Estimated by a model fitted to DFT

ML-predicted r2SCAN+rVV10 predicts that niobium (110) [Im-3m] on a platinum monogermanide (011) [Pnma] substrate has a work of interfacial separation of 3.42 J m⁻². ML-predicted r2SCAN+rVV10 predicts that vanadium dihydride (110) [Fm-3m] on a Ti3AlN (110) [Pm-3m] substrate has a work of interfacial separation of 4.99 J m⁻². ML-predicted r2SCAN+rVV10 gives Pnma Cr3C2(001) on Pm-3m FeRh(110) a work of interfacial separation of 4.65 J m⁻². ML-predicted r2SCAN+rVV10 predicts that Nb3Te (111) [Pm-3n] on a tungsten monoboride (001) [I4_1/amd] substrate has a work of interfacial separation of 3.75 J m⁻².